Estimates, from a fitted model

For each compound: ML-estimated average volume per atom [Å³/atom]; ML-estimated compression modulus [GPa]
Ce1 Ga1 N5 Sr4 | 17.96 80
K2 Na2 Se4 Sn1 | 30.6 17
C2 Cl5 Cu1 Mn1 N3 | 20.5 18
LaFeAsO0.99F0.01 | 17.71 90
In2 P2 S2 Se9 Ta3 | 24.1 35
K2Li17Ga3Pt3O20 | 9.75 90
rhombohedral K2 O8 Sr1 W2 (R-3m) | 16.99 39
MgAu2F12 | 14.06 19